# Values estimated by a neural network for materials that may not exist (not simulated directly)

- cadmium lanthanum oxide (Cd$_{4}$La$_{6}$O$_{13}$) (I$\bar{4}$3m): ML-PBEsol shear modulus μ 30.4 GPa
- Sm$_{3}$SiC (Pm$\bar{3}$m): ML-r²SCAN shear modulus μ 60 GPa
- Ag$_{2}$SrSiS$_{4}$ (I$\bar{4}$2m): ML-r²SCAN shear modulus μ 19.8 GPa
- aluminum chromium oxide (Al$_{3}$CrO$_{6}$) (Pmm2): ML-r2SCAN+U+rVV10 shear modulus μ 131 GPa